A fitted model's guesses:

tetragonal Eu1 S4 Tb2 (No. 122) by ML-r2SCAN+rVV10 → average electron effective mass 0.61 m0
film of ZrMo2(110) on AuSn4(001) by ML-r2SCAN+rVV10 (remark: this method failed a lab check) → work of separation per unit area 3.21 J/m2
non-crystalline ZrO2-Y2O3-WO3-HfO2 (molar ratio 56.2:12.4:18:13.5) by ML-r²SCAN (remark: a learned potential made the glass) → DC dielectric constant 20.2
ScAs on Si(111), with segregated La by ML-r²SCAN → energy per unit interface area 0.41 J/m2
trigonal Ga1 S3 Tl1(0001) surface (No. 164) by ML-r2SCAN+rVV10 → γ_surf 0.13 J/m2
orthorhombic B3 Cu1 Nb5 (No. 63) by ML-r²SCAN → bare plasma frequency ωpl 3.17 eV
non-crystalline Te34S31Ge19Mg16 by ML-r2SCAN+rVV10 (remark: a learned potential made the glass) → ρ 4.16 g/cm^3
trigonal As2 In3 P1 (No. 156) by ML-r2SCAN+rVV10 → G 30.5 GPa
amorphous As27Se66S7 by ML-r2SCAN+rVV10 (remark: a learned potential made the glass) → Young's modulus E 13.4 GPa
VMnFePt (Pm) by ML-r²SCAN → formation energy per atom -0.34 eV per atom
monoclinic Ba3 In2 P4 (No. 15), Sn atom occupying an In lattice site (Sn_In) by ML-r2SCAN+rVV10 with HSE06 band edges (remark: further charges may be stable) → donor level (+/0) above Ev 1.44 eV
Ac3TaO (Pm-3m), (111) surface by ML-r2SCAN+rVV10 → work function Φ 3.14 eV
tetragonal Ba2 Se2 Te1 (No. 139) by ML-r2SCAN+rVV10 → average electron effective mass 0.39 m0
La3Ir in contact with a-ZrO2 by ML-r²SCAN (remark: a learned potential made the glass) → rigid work of separation 3.51 J/m2
amorphous Co43Ir32P17Ti8 by ML-r²SCAN (remark: a learned potential made the glass) → ρ 12.17 g/cm^3
cubic Ga3 Ir2 O12 Y3(100) surface (No. 230), from the bulk band edges by ML-HSE → VBM depth below vacuum 5.09 eV
amorphous Fe73P11Co16 by ML-r²SCAN (remark: a learned potential made the glass; the modulus is about 15% above a fully relaxed glass's) → Young's modulus E 150 GPa
K(110) on Y2SiO5(−111) (X2 oxyorthosilicate structure) by ML-r2SCAN+rVV10 (remark: this method failed a lab check) → interface separation energy 0.55 J/m2
ZrRu2 on Si(110), with segregated Li by ML-r²SCAN → energy per unit interface area -0.37 J/m2
AlGa3As4S10O4 (P63mc) by ML-r2SCAN+D4 → K0 26.9 GPa
β-Al1.25Ga0.75O3/β-Ga2O3 heterojunction, pseudomorphic on β-Al0.75In0.25GaO3(−201) by an ML model of a dielectric-dependent hybrid+SOC (remark: this method failed a lab check) → valence band offset (β-Al1.25Ga0.75O3 relative to β-Ga2O3) -0.27 eV
Na0.5Ag0.5TaO3/CaZr0.75Sn0.25O3 heterojunction, pseudomorphic on PrScO3(001) by an ML model of a dielectric-dependent hybrid+SOC (remark: this method failed a lab check) → conduction band offset (CaZr0.75Sn0.25O3 relative to Na0.5Ag0.5TaO3) 1.94 eV
cubic Al7 Ni3(110) surface (No. 229) by an ML model of the study of adsorption in HSE06 (starting from r2SCAN's structures) → ΔE_ads(OH) at the HSE06 level -1.51 eV
orthorhombic Ag2 Fr2 S4 Ti1(120) surface (No. 58) by ML-r²SCAN → VBM depth below vacuum 4.35 eV
P6/mmm ScB2(10-11) on I41/amd TiO2(112) by ML-r2SCAN+rVV10 with HSE06 band edges (remark: this method failed a lab check) → n-SBH 0.18 eV
Sb(01-12)–monolayer h-BN interface by ML-r2SCAN+rVV10 with HSE06 band edges (remark: this method failed a lab check) → n-SBH 3.00 eV
triclinic Li1 Mo2 S8 Sm1(100) surface (No. 2) by ML-RPBE → DFT-RPBE adsorption energy E_ads of H 0.18 eV
monoclinic B1 Cs1 O11 S3(100) surface (No. 14) by ML-r²SCAN → VBM depth below vacuum 8.60 eV
double-layer ZnSeO3(H2O) by ML-r2SCAN+rVV10 (remark: this method failed a lab check) → separation energy per unit area 0.267 J/m2
rhombohedral As2 C3 Ti5(11-20) surface (No. 166) by ML-GGA-PBEsol → work function Φ 3.63 eV
amorphous Ta48Hf37P15 oxide by ML-r2SCAN with HSE06's shift (remark: a learned potential made the glass; this method failed a lab check) → estimated optical gap E_opt from Tauc extrapolation 4.93 eV
orthorhombic Hg2 Mg1 S3(010) surface (No. 36) by ML-r2SCAN+rVV10 → VBM depth below vacuum 6.29 eV